Calculated results with some random noise added

When an As_Si substitution next to Mg replacing a Si atom in α-quartz SiO2 in P3221 is calculated with approximate HSE06, the binding energy of the complex formed via As_Si(+1) + Mg_Si(-1) → As_Si–Mg_Si(0) is 2.26 eV.

We ran approximate HSE06 on a complex of the Al-on-Ti substitution and an extra H atom between lattice sites at nearest-neighbour separation in tetragonal SrTiO3 (remark: sensitive to the host's soft mode; the perfect host can distort, which the reference lacks) and found that its binding energy at E_F = the host's own trapped hole's level is 0.13 eV.

When Li_int in charge state +1 in SnO2 in P42/mnm (rutile) is calculated with approximate r2SCAN, the long-range migration barrier (along [0 0 1]) is 0.47 eV.

We ran approximate HSE06 on a single P atom replacing N immediately neighbouring a single C atom replacing N in wurtzite GaN in P63mc and found that its depth of the +1/0 level below the CBM is 2.08 eV.

When Ga substituting for Zn next to interstitial H in zincite (ZnO) is calculated with approximate HSE06 (remark: at or just beyond a band edge in HSE06), the +2/0 thermodynamic level (from VBM) is 2.27 eV.

We ran approximate HSE06 on the B-on-Be substitution immediately neighbouring a vacancy left by a missing Be atom in wurtzite BeO and found that its defect-pair binding energy for B_Be(+1) + v_Be(-2) → B_Be–v_Be(-1) is 1.42 eV.

When C occupying one Al site and the C-on-Al substitution on neighbouring sites in sapphire (Al2O3) is calculated with approximate HSE06, the fixed-charge binding energy (q = -2) is 4.99 eV.

When the N_O substitutional defect paired with substitutional Sc on the Zr site at nearest-neighbour distance in baddeleyite (ZrO2) is calculated with approximate HSE06, the ε(+2/+1) referenced to the valence band edge is 1.39 eV.

When the nearest-neighbour pair of one Y atom in place of a host Zr atom and substitutional N on the O site in zircon (ZrSiO4) is calculated with approximate HSE06 (remark: the host may rearrange around N_O–Y_Zr(+1)), the binding energy of the complex formed via N_O(+2) + Y_Zr(-1) → N_O–Y_Zr(+1) is 0.81 eV.

We ran approximate HSE06 on the In_Ga-Li_Ga pair in beta-Ga2O3 and found that its binding energy for all-neutral constituents is 0.2 eV.

When a F_O substitution next to Si at an Y site in cubic Y2O3 in Ia-3 is calculated with approximate HSE06, the energy of the +3/+2 transition below the conduction band bottom is 5.07 eV.

When the 0 state of interstitial Ru in InP (zinc-blende, unpaired electrons: 2) is calculated with approximate r2SCAN, the activation energy for migration (in all three dimensions) is 0.87 eV.

When a complex of N replacing an O atom and a vacancy on the O site in orthorhombic Si2N2O is calculated with approximate HSE06, the +1/0 level relative to the VBM is 1.39 eV.

We ran approximate HSE06 on a complex of Au on the Si site and a Li_i interstitial in c-Si and found that its binding energy at E_F = mid-gap is 0.57 eV.

We ran approximate HSE06 on F on the O sublattice paired with a single Li atom replacing Zn at nearest-neighbour distance in crystalline InGaZnO4, with Ga and Zn ordered in rows and found that its binding energy of the neutral pair is 3.51 eV.

When aluminum on the hafnium site paired with a F_i interstitial in monoclinic HfO2 in P21/c is calculated with approximate HSE06 (remark: Al_Hf–F_i can rearrange into a lower defect; F_i can rearrange into a lower defect), the binding energy when E_F lies at the conduction band's bottom is 0.05 eV.

When Cl on interstitial sites in charge state +1 in HfSiO4 in I41/amd (zircon-type) is calculated with approximate r2SCAN (remark: The lowest form's or the saddle's largest moves, in the smaller cell and then in HSE06, add up to over 0.8 Å, so HSE06's value is less sure), the migration barrier (along [0 0 1]) is 0.29 eV.

When the nearest-neighbour configuration of a single H interstitial and interstitial H in cubic CaF2 is calculated with approximate HSE06, the transition level above valence band (0/-2) is 7.58 eV.

We ran approximate HSE06 on the Na_Cu-Na_Cu complex in cuprite Cu2O and found that its neutral binding energy is -0.59 eV.

When one B atom in place of a host Ge atom in the first coordination shell of substitutional P on the Ge site in zinc-blende SiGe (an ordered alloy) is calculated with approximate HSE06, the binding energy for all-neutral constituents is 0.9 eV.

We ran approximate HSE06 on a complex of substitutional N on the C sublattice and N substituting for C in cubic diamond (C) and found that its neutral-state association energy is 4.03 eV.

When F at an interstitial site and substitutional S on the C site on neighbouring sites in 4H-SiC is calculated with approximate HSE06, the thermodynamic +1/0 level above the valence band is 3.28 eV.

When the V_N defect as a nearest neighbour of the B_Al substitutional defect in wurtzite AlN is calculated with approximate HSE06 (remark: B_Al–v_N can rearrange into a lower defect), the binding energy (attraction positive) for B_Al(0) + v_N(-1) → B_Al–v_N(-1) is 0.59 eV.

When Mn_Co–V_Co pair in CoSi2 (fluorite-type) is calculated with approximate r2SCAN (remark: The search reached its limit of time before it had tried every likely hop, so a lower path is likelier than usual), the kinetic barrier to long-range diffusion (at least along [0 1 1]) is 2.17 eV.

When the 1NN complex of Mo on the W sublattice with a single Se vacancy in 2H-WSe2 in P63/mmc is calculated with approximate HSE06, the transition level above valence band (0/-1) is 1.03 eV.

When B interstitial [-1] in rhombohedral YOF is calculated with approximate r2SCAN (remark: At the lowest form the closed shell isn't the lowest electronic state), the hopping barrier for long-range diffusion (within the (0 0 1) plane) is 0.71 eV.

When B atom at an interstitial site with charge -1 in ZnS in F-43m (zinc-blende) is calculated with approximate HSE06, the migration barrier (in all three dimensions) is 0.76 eV.

We ran approximate HSE06 on Y on the Hf site in Hf0.5Zr0.5O2 in hafnia's polar orthorhombic form, with Hf and Zr in alternate (001) planes and found that its thermodynamic charge transition level (0/-1) from the valence band is 0.57 eV.

We ran approximate HSE06 on a complex of a Sc_Mg substitution and Ti replacing a Mg atom in B1 MgO and found that its binding energy of the complex formed via Sc_Mg(0) + Ti_Mg(0) → Sc_Mg–Ti_Mg(0) is 0.96 eV.

When an O atom occupying an As site paired with Sn substituting for Ga in zinc-blende GaAs in F-43m is calculated with approximate HSE06, the binding energy with pair and constituents neutral is 1.31 eV.

We ran approximate HSE06 on a single Mg atom replacing Si as a nearest neighbour of Ge substituting for Si in β-Si3N4 and found that its charge-conserving binding energy for Ge_Si(0) + Mg_Si(-1) → Ge_Si–Mg_Si(-1) is 0.2 eV.

We ran approximate HSE06 on Mg on Ti's site next to Y on Ti's site in anatase TiO2 and found that its E(-1/-3) − E_VBM is 1.62 eV.